# Properties predicted by machine learning

| compound | symmetry | case | method | remark | result |
|---|---|---|---|---|---|
| PtCa2P2 | R3m | - | ML-DFT (r2SCAN) | - | lowest plasmon frequency 14.8 eV |
| Rh2BaP4 | Fddd | - | ML-DFT (r2SCAN) | - | elastic constant C33 199 GPa |
| MoGd3O7 | P2_12_12_1 | - | ML-r2SCAN+U shifted to the HSE06 gap | - | η_max of an ideal 0.5 μm thick solar cell (direct transitions only) 9.5 % |
| Zn (0001)/MoC (10−11) stack | - | - | ML-r2SCAN+rVV10 | this method failed a lab check | effective work of adhesion min(W_sep, 2γ_metal) 1.12 J/m2 |
| Mg5CuSn2P2O13 | I4/mcm | - | ML-r2SCAN+U shifted to the HSE06 gap | - | predicted optical absorption onset relative to Eg 0.170 eV |
| Al4Zn12Re2SiNi9 | P4mm | - | ML-DFT (r2SCAN) | - | density of states at the Fermi level 0.348 per eV per atom |
| InIrAg2 | P4/mmm | - | ML-DFT (r2SCAN) | - | atomization energy per atom 3.76 eV atom⁻¹ |
| ScLiAs2S7 | P-1 | - | ML-DFT (r2SCAN) | - | wavenumber of the highest-lying longitudinal polar phonon 481 cm⁻¹ |
| KCl | Pnma | - | ML-HSE06+D3 | - | predicted direct gap Eg^dir 6.64 eV |
| AuPt8La3 | R3m | - | ML-DFT (r2SCAN) | - | interband contribution to ε2 at 5 eV 9.3 |
| CaPd4Ir2 | I4/mmm | - | ML-DFT (r2SCAN) | - | L* value 81.6 |
| AlInMgO4 | P1 | temperature: 300 K | ML-DFT (r2SCAN) | - | κph ∥ c 14.3 W m⁻¹ K⁻¹ |
| Ga6AuPd | R-3 | - | ML-r2SCAN+rVV10 | - | interband contribution to ε2 at 0.75 eV 67 |
| AuSiTe2 | I-42d | - | ML-hybrid DFT (HSE06) | - | predicted direct gap Eg^dir 1.04 eV |
| LiLuSn | P63mc | - | ML-DFT (r2SCAN) | - | σ_abs/V for a small spherical nanoparticle in water at λ = 400–700 nm 16.4 μm²/μm³ |
| Au3In6Al7Mg14Sr3 | R-3c | - | ML-DFT (r2SCAN) | - | interband contribution to ε2 at 3 eV 12.0 |
| IrLa2S5 | Pbam | - | ML-DFT (r2SCAN) | - | universal anisotropy index A^U 0.48 |
| HfCa3Ge2O9 | P2_1/c | - | ML-DFT (r2SCAN) | - | magnetization M 0.000 μB per atom |
| Y5Zn3InAg10Au6 | Fmm2 | - | ML-DFT (r2SCAN) | - | min. plasma freq. 3.53 eV |
| RhPtCoMg7 | Pmmn | - | ML-DFT (r2SCAN) | - | 633 nm reflectance 63.5 % |
| BaLa2O4 | Pnma | - | ML-hybrid DFT (HSE06) | - | electronic contribution to the polarizability 14.7 Å³ per formula unit |
| ZnLa2BaS5 | I4/mcm | P substitutional on S, in the growth limit that most favours this defect | ML-r2SCAN with HSE06 band edges | further charges may be stable | E_f(q = +1, EF = E_VBM) 0.79 eV |
| Co3Ca8N8 | C2/m | - | ML-DFT (r2SCAN) | - | predicted change in the smallest direct energy gap per unit volumetric strain 0.82 eV |
| Ca2Ni3CuAs4 | P-4m2 | - | ML-DFT (r2SCAN) | - | longitudinal wave speed cL 5.06 km s⁻¹ |